{"formula": "As3(P2O7)2", "sg": "P-1", "case": "neutral arsenic-site vacancy, As-rich", "xc": "ML-r2SCAN+U", "formation energy [eV]": 3.27}
{"formula": "PdGeS3", "sg": "Pbam", "case": "neutral S vacancy, S-rich", "xc": "ML-HSE06+D3", "formation energy [eV]": 1.90}
{"formula": "BeAlAsSe", "sg": "R3m", "case": "neutral As vacancy, As-rich", "xc": "ML-r2SCAN+rVV10", "formation energy [eV]": 4.41}
{"formula": "BaYFeBiO5", "sg": "Pbam", "case": "neutral oxygen-site vacancy, O-rich", "xc": "ML-r2SCAN+U", "formation energy [eV]": 4.04}
{"formula": "Hf6Pt7Sn16", "sg": "Fm-3m", "case": "neutral Sn vacancy, Sn-rich", "xc": "ML-r2SCAN", "formation energy [eV]": -0.19}
{"formula": "Ba3Al2Ge4", "sg": "C2/m", "case": "neutral Ba vacancy, Ba-rich", "xc": "ML-r2SCAN", "formation energy [eV]": 2.70}
{"formula": "Hf3Zr6O", "sg": "Cmc21", "case": "neutral Zr vacancy, Zr-rich", "xc": "ML-r2SCAN", "formation energy [eV]": 2.65}
{"formula": "intermetallic Ni3Al", "sg": "Pm-3m", "case": "neutral aluminum-site vacancy, Al-rich", "xc": "ML-r2SCAN", "formation energy [eV]": 3.75}
{"formula": "MnGe(BO3)2", "sg": "R-3", "case": "neutral O vacancy, O-rich", "xc": "ML-r2SCAN", "formation energy [eV]": 5.80}
{"formula": "cesium sodium thallium antimonide (CsNaTlSb)", "sg": "R3m", "case": "neutral antimony-site vacancy, Sb-rich", "xc": "ML-r2SCAN", "formation energy [eV]": 2.24}
{"formula": "copper iridium oxide (Cu2IrO6)", "sg": "Pnnm", "case": "neutral oxygen-site vacancy, O-rich", "xc": "ML-r2SCAN", "formation energy [eV]": 0.74}
{"formula": "TiAuAs", "sg": "P63/mmc", "case": "neutral Ti vacancy, Ti-rich", "xc": "ML-r2SCAN", "formation energy [eV]": 1.08}